Estimated by a model fitted to DFT

Crystal	Method	Remark	Work of separation [J m-2]
MgO2H2 (0001)/Rb2HgO2 (001)	ML-predicted r²SCAN+rVV10	-	0.34
Fd-3m NdMg2(110) on Pm-3m BaSnO3(110)	ML-predicted r²SCAN+rVV10	this method failed a lab check: work of separation	3.33